Q: What does ML-r²SCAN give for Zr65Ir27Si8 metallic glass (remark: a learned potential made the glass)?
A: The energy of formation from the elements is -0.61 eV/atom.

Q: What does ML-r²SCAN give for Fe77Si8B15 metallic glass (remark: a learned potential made the glass)?
A: The energy of formation from the elements is -0.01 eV/atom.

Task: estimate the ML-r2SCAN+rVV10 result for a-Si84O16 (mass density 2.528 g cm⁻³) (remark: a learned potential made the glass).
Answer: energy of formation from the elements -0.35 eV/atom

Task: estimate the ML-r2SCAN+rVV10 result for Ti70Ta8Si22 metallic glass (remark: a learned potential made the glass).
Answer: energy of formation from the elements -0.31 eV/atom